Sc2TiC2 in P-3m1 by ML-r²SCAN -> estimated band gap 0.00 eV
Ni8In2P in P4/mmm by ML-r²SCAN -> estimated band gap 0.00 eV
Cs3CuCl5 in Ibam by ML-r²SCAN+rVV10 -> estimated band gap 0.66 eV
ScTiIn6Cu7 in Cmcm by ML-r²SCAN -> estimated band gap 0.00 eV
Pb3TbMo4O15N in P1 by ML-r²SCAN+rVV10 (remark: 4f levels left out) -> estimated band gap 2.71 eV
Pd4HgZnI in P4/mmm by ML-r²SCAN -> estimated band gap 0.00 eV
K3Al4Zn4 in Immm by ML-r²SCAN -> estimated band gap 0.00 eV
CuSe in R-3m by ML-r²SCAN+rVV10 -> estimated band gap 0.00 eV